A fitted model's guesses for possibly hypothetical materials:

- infinite-layer NiPrO2: ML-GGA-PBEsol (remark: 4f moments left out) E(lowest non-FM order) − E(FM) -27 meV per magnetic atom
- Zn3Fe2Co3Rh3 (Pbam): ML-r²SCAN E(lowest non-FM order) − E(FM) 44 meV per magnetic atom
- CuHfO5Te (Pna2_1): ML-r2SCAN+rVV10 E(lowest non-FM order) − E(FM) -11 meV per magnetic atom
- chromium monogermanide (CrGe) (P2_13): ML-OFR2 E(lowest non-FM order) − E(FM) 4 meV per magnetic atom
- Cr3FeO6 (Iba2): ML-r2SCAN+U E(lowest non-FM order) − E(FM) -76 meV per magnetic atom
- Cr2HWOF8 (P2_1/c): ML-r2SCAN+U+rVV10 E(lowest non-FM order) − E(FM) -5 meV per magnetic atom
- SCGO (Cr9Ga3SrO19): ML-r2SCAN+U E(lowest non-FM order) − E(FM) -51 meV per magnetic atom
- BeNiB (Pnma): ML-r²SCAN E(lowest non-FM order) − E(FM) 1 meV per magnetic atom